Q: What does ML-r²SCAN+rVV10 give for P-3m1 SnS2(0001) on Fd-3m MgAl2O4(100) (remark: this method failed a lab check)?
A: The work of separation is 0.5 J/m².

Q: What does ML-r²SCAN+rVV10 give for SnO2(110) grown on GaF3(01-12) (remark: this method failed a lab check)?
A: The work of separation is 1.6 J/m².

Task: estimate the ML-r²SCAN+rVV10 result for Ti2AlC(0001) grown on Gd2BiO2(101) (remark: this method failed a lab check).
Answer: work of separation 2.5 J/m²

Q: What does ML-r²SCAN+rVV10 give for GaSb(100) grown on RbNdO2(0001) (remark: this method failed a lab check)?
A: The work of separation is 0.3 J/m².

Task: estimate the ML-r²SCAN+rVV10 result for NdPt2(111) grown on DyCl3(010) (remark: this method failed a lab check).
Answer: work of separation 0.7 J/m²

Q: What does ML-r²SCAN+rVV10 give for P63/mmc WSe2(0001) on C2/c BiO2(100) (remark: this method failed a lab check)?
A: The work of separation is 0.3 J/m².

Task: estimate the ML-r²SCAN+rVV10 result for P4/nmm SrHCl(001) on I-4 Cu2ZnSnS4(100) (remark: this method failed a lab check).
Answer: work of separation 0.2 J/m²

Task: estimate the ML-r²SCAN+rVV10 result for NbO2(101) grown on 4H SiC(11-20) (remark: this method failed a lab check).
Answer: work of separation 2.2 J/m²

Task: estimate the ML-r²SCAN+rVV10 result for CaAg(010) grown on Sb2S3(101) (remark: this method failed a lab check).
Answer: work of separation 1.7 J/m²

Task: estimate the ML-r²SCAN+rVV10 result for NaScO2(0001) grown on RbLaO2(10-14), fit 2 (remark: this method failed a lab check).
Answer: work of separation 1.0 J/m²

Q: What does ML-r²SCAN+rVV10 give for Cs2P3(111) grown on Ca2AsI(0001) (remark: this method failed a lab check)?
A: The work of separation is 0.2 J/m².

Q: What does ML-r²SCAN+rVV10 give for Al(111) grown on KAlF4(102), fit 3 (remark: this method failed a lab check)?
A: The work of separation is 0.3 J/m².